# Properties predicted by machine learning for known or invented materials

With ML-DFT (r2SCAN), we obtain for Mn-doped Ir at 600 K a free energy of segregation to grain boundaries of -0.2 eV.

Calculations on N in hcp Co at 650 K with ML-DFT (r2SCAN) yield a free energy of segregation to grain boundaries of -0.5 eV.